Estimated by a model fitted to DFT

When S on O's site next to interstitial Co in monoclinic HfO2 in P21/c is calculated with ML-estimated DFT-HSE06 (remark: shallow levels aren't counted), the trap level Et − Ev (5+/6+) is 0.9 eV.
We ran surrogate DFT-HSE06 on Mg_{Ti}–Ta_{Sr} in antiferrodistortive strontium titanium trioxide (remark: shallow levels aren't counted) and found that its trap level Et − Ev (+/3+) is 0.62 eV.
We ran ML-predicted DFT-HSE06 on S_{Si}–Cr_{i} in diamond cubic elemental silicon (remark: shallow levels aren't counted) and found that its trap level Et − Ev (0/+) is 0.97 eV.
When Lu on Si's site next to interstitial Cr in 3C-SiC in F-43m is calculated with surrogate DFT-HSE06 (remark: shallow levels aren't counted), the trap level Et − Ev (+/2+) is 0.57 eV.
When N_{Te}–P_{Te} in cubic cadmium(II) telluride is calculated with ML-DFT-HSE06 (remark: shallow levels aren't counted), the trap level Et − Ev (2−/0) is 0.52 eV.
We ran ML-DFT-HSE06 on Hf on Si's site next to Sb on Si's site in β-Si3N4 in P63/m (remark: shallow levels aren't counted) and found that its trap level Et − Ev (3−/2−) is 5.15 eV.
We ran surrogate DFT-HSE06 on W_{Hf}–W_{Hf} in zircon-type hafnium(IV) silicate (remark: shallow levels aren't counted) and found that its trap level Et − Ev (4−/3−) is 6.66 eV.
When B_{Si}–Ga_{Si} in sinoite (disilicon dinitride oxide) is calculated with ML-predicted DFT-HSE06 (remark: shallow levels aren't counted), the trap level Et − Ev (2−/−) is 2.17 eV.
We ran ML-DFT-HSE06 on Cu_{i}–K_{i} in magnesium monoxide in Fm-3m (remark: shallow levels aren't counted) and found that its trap level Et − Ev (3+/4+) is 0.01 eV.
We ran estimated DFT-HSE06 on C_{O}–Mn_{Zr} in hafnium zirconate in Pc (alloy with ordered site occupancy) (remark: shallow levels aren't counted) and found that its trap level Et − Ev (0/+) is 3.5 eV.
We ran estimated DFT-HSE06 on F on O's site next to interstitial K in α-quartz SiO2 in P3221 (remark: shallow levels aren't counted) and found that its trap level Et − Ev (2−/0) is 7.47 eV.
We ran estimated DFT-HSE06 on Hf_{Ga}–Sn_{Ga} in cubic gallium monoarsenide (remark: shallow levels aren't counted) and found that its trap level Et − Ev (0/2+) is 1.34 eV.
When Y_{Ga}–Be_{i} in 3C-gallium monophosphide is calculated with ML-estimated DFT-HSE06 (remark: shallow levels aren't counted), the trap level Et − Ev (0/2+) is 1.29 eV.
When Cd_{W}–Nb_{W} in 2H-tungsten(IV) sulfide in P63/mmc is calculated with ML-predicted DFT-HSE06 (remark: shallow levels aren't counted), the trap level Et − Ev (−/0) is 0.16 eV.
We ran ML-estimated DFT-HSE06 on Mn_{Al}–Na_{Al} in wurtzite aluminium nitride in P63mc (remark: shallow levels aren't counted) and found that its trap level Et − Ev (0/+) is 0.77 eV.
When Mn_{Ge}–W_{Ge} in α-quartz germanium(IV) oxide in P3121 is calculated with estimated DFT-HSE06 (remark: shallow levels aren't counted), the trap level Et − Ev (+/2+) is 2.15 eV.
When Ge_{La}–In_{La} in hexagonal lanthanum sesquioxide is calculated with estimated DFT-HSE06 (remark: shallow levels aren't counted), the trap level Et − Ev (5−/3−) is 4.88 eV.
We ran ML-predicted DFT-HSE06 on Ga_{O}–Lu_{Al} in theta-aluminum(III) oxide (remark: shallow levels aren't counted) and found that its trap level Et − Ev (0/+) is 3.42 eV.
When Cu_{Ti}–Ga_{Ti} in rutile (titanium(IV) oxide) is calculated with estimated DFT-HSE06 (remark: shallow levels aren't counted), the trap level Et − Ev (+/2+) is 0.22 eV.
When Re_{Ga}–Zn_{Ga} in zinc-blende gallium(III) antimonide is calculated with surrogate DFT-HSE06 (remark: shallow levels aren't counted), the trap level Et − Ev (−/0) is 0.5 eV.
We ran ML-predicted DFT-HSE06 on Mo_{Ga}–Cu_{i} in wurtzite gallium mononitride (remark: shallow levels aren't counted) and found that its trap level Et − Ev (+/2+) is 1.96 eV.
When P_{F}–K_{i} in calcium difluoride in Fm-3m is calculated with ML-estimated DFT-HSE06 (remark: shallow levels aren't counted), the trap level Et − Ev (3+/5+) is 2.69 eV.
When La_{Be}–O_{i} in wurtzite beryllium monoxide is calculated with ML-predicted DFT-HSE06 (remark: shallow levels aren't counted), the trap level Et − Ev (−/+) is 4.41 eV.
When Ag_{Ga}–Mo_{Ga} in monoclinic gallium sesquioxide is calculated with estimated DFT-HSE06 (remark: shallow levels aren't counted), the trap level Et − Ev (2−/−) is 3.96 eV.
We ran ML-estimated DFT-HSE06 on Sc_{Zr}–Cr_{i} in monoclinic zirconium(IV) oxide (remark: shallow levels aren't counted) and found that its trap level Et − Ev (0/+) is 3 eV.
When Fe_{i}–Mn_{i} in diamond-cubic germanium is calculated with ML-DFT-HSE06 (remark: shallow levels aren't counted), the trap level Et − Ev (+/2+) is 0.19 eV.
We ran surrogate DFT-HSE06 on B on Sn's site next to In on Sn's site in alpha-SnO in P4/nmm (remark: shallow levels aren't counted) and found that its trap level Et − Ev (−/0) is 0.6 eV.
When Cl on Se's site next to interstitial Fe in zinc-blende ZnSe in F-43m is calculated with ML-estimated DFT-HSE06 (remark: shallow levels aren't counted), the trap level Et − Ev (2+/3+) is 0.02 eV.
We ran surrogate DFT-HSE06 on Nb on Mo's site next to Re on Mo's site in 2H-MoS2 in P63/mmc (remark: shallow levels aren't counted) and found that its trap level Et − Ev (−/0) is 1.42 eV.
We ran estimated DFT-HSE06 on Cl_{Se}–Mn_{i} in 2H-tungsten(IV) selenide (remark: shallow levels aren't counted) and found that its trap level Et − Ev (0/+) is 0.99 eV.
When C_{O}–Ti_{Zn} in B4 zinc monoxide is calculated with ML-predicted DFT-HSE06 (remark: shallow levels aren't counted), the trap level Et − Ev (0/+) is 2.29 eV.
We ran estimated DFT-HSE06 on Sc_{B}–C_{i} in h-boron nitride in P63/mmc (remark: shallow levels aren't counted) and found that its trap level Et − Ev (2−/−) is 4.11 eV.